Estimates, from a fitted model

ML-estimated forbidden gap [electronvolts]
CuAl0.09Ga0.91Te2: 1.35
Lu0.67Nd0.33VO4: 3.58
cubic Ag1.98Na0.02O (Pn-3m): 1.68
tetragonal SrZnSeF (P4/nmm): 2.78
SnCdSe2: 0.89
ZrCo2S5: 0.83
CsTiAs0.8P0.2O5: 3.27
Tl1.96Ag0.04Cu2SnS4: 1.42
Cs1.9Rb0.1Sn2Br3I3: 1.51
TiRu3O8: 0.49
monoclinic Sr2V4(TeO6)3 (C2/c): 2.57
BaHgGeTe4: 1.20
Ag2Sn(AsSe3)2: 1.27
RbAg5(AsS4)2: 1.99
ZrS0.5O1.5: 3.91
Na4PbS4: 2.04